About these data: all values are estimated by a machine-learned model of the named method and are neither calculated nor measured. Some random noise has been added.

The table lists the ML-HSE06 neutral complex binding energy for the first-neighbour pair formed by substitutional Au on the Ga site and Te substituting for As in zinc-blende GaAs as 1.8 eV.
Next is the nearest-neighbour configuration of Al at an interstitial site and a single Cr atom replacing Ga in wurtzite GaN (remark: all defects neutral), where ML-HSE06 puts the binding energy at about 0.16 eV.
The binding energy (drop in energy from two distant neutral defects to one neutral pair) for the V_O defect as a nearest neighbour of Si occupying one Ga site in InGaZnO4 (P2/m), according to ML-HSE06, is -0.3 eV.
As for Sb substituting for O adjacent to an extra Co atom between lattice sites in tetragonal SrTiO3, the association energy (energy released on pairing, with all species neutral) with ML-HSE06 comes out at about 2.5 eV.
The table lists the ML-HSE06 pair binding energy (energy of the isolated neutral defects minus that of the neutral pair) for a pair of adjacent defects in GaN (P63mc) comprising one Nb atom in an interstitial position and a single Cu interstitial as 0.9 eV.
ML-HSE06 puts the complex binding energy (sum of the two neutral formation energies minus that of the neutral pair) for Li at an interstitial site immediately neighbouring one Sb atom in place of a host As atom in zinc-blende AlAs at 0.1 eV.
